All values below are estimates from a machine-learned model of what the named method would give, not calculations or measurements. Some random noise has been added.

For reference, the ML-estimated HSE06 trap binding energy (last interstitial only, all species neutral, positive if trapped) for interstitial Sc added to a vacancy with three Mg on neighbouring lattice sites in silicon is about 2.26 eV.
Question: For a vacant site bordered by one Ga and one As in substitutional positions in germanium, what is the overall cluster binding energy (all species neutral, positive when more stable than the fully separated parts) in ML-estimated HSE06? Answer: 2.1 eV.
The ML-estimated HSE06 data give the neutral binding energy (referenced to the two isolated neutral defects, positive if pairing is favoured) for a defect pair in SiGe (F-43m) with the B-on-Ge substitution next to a single Sc interstitial as 1.79 eV.
Within the ML-estimated HSE06 approximation, the defect-defect binding energy for one Cl atom in an interstitial position as a nearest neighbour of a single Cl interstitial in Si (remark: all defects neutral) takes the value 0.09 eV.
Based on ML-estimated HSE06, the attachment energy (one extra neutral interstitial joining a neutral cluster, positive if bound) for the defect in silicon made by adding the Nb_i defect to a vacancy whose nearest neighbours include three B is estimated at 4.16 eV.
When Ta at an interstitial site held at a vacant site bordered by three Mg in substitutional positions in germanium is treated with ML-estimated HSE06, the interstitial trapping energy (energy before capture minus energy after, neutral charge states throughout) is about 2.6 eV.
ML-estimated HSE06 predicts the complex binding energy (sum of the two neutral formation energies minus that of the neutral pair) for Be on a host lattice site and a substitutional Mg atom side by side in Ge (Fd-3m) to be 0.7 eV.
The neutral complex binding energy for the Al interstitial and Au on the Ge sublattice side by side in SiGe, according to ML-estimated HSE06, is 2.0 eV.
The ML-estimated HSE06 value of the pair binding strength (energy by which the neutral pair lies below its separate neutral constituents) for substitutional Cr on the Ge site immediately neighbouring one Pt atom in place of a host Ge atom in germanium is 1.2 eV.
The attachment energy (one extra neutral interstitial joining a neutral cluster, positive if bound) that ML-estimated HSE06 assigns to Nb at an interstitial site trapped by a vacancy decorated with four Se on adjacent substitutional sites in Si is about 0.52 eV.
Estimated incremental interstitial binding energy for Zn at an interstitial site held at the vacancy-centred S4V cluster in silicon (remark: all defects neutral) (ML-estimated HSE06): 1.3 eV.
Evaluating the pairing energy (isolated neutral defects minus neutral pair, positive if bound) for the 1NN complex of Ga on the Ge sublattice with W substituting for Si in SiGe, ordered as zinc blende (the real alloy is random) with ML-estimated HSE06 gives 0.3 eV.
In the ML-estimated HSE06 description of a single Pd atom replacing Ge immediately neighbouring a single N atom replacing Ge in SiGe (F-43m) (remark: all defects neutral), the defect-defect binding energy is 1.4 eV.
The interstitial-to-cluster binding energy obtained with ML-estimated HSE06 for an interstitial Nb atom bound to a monovacancy with one B substituted in its first shell in germanium (remark: all defects neutral) is 3.8 eV.
What does ML-estimated HSE06 give for the pair stabilization energy (energy saved by combining two neutral defects into a neutral complex) of a defect pair in silicon with an extra Mo atom between lattice sites next to a single Al atom replacing Si? 2.03 eV.
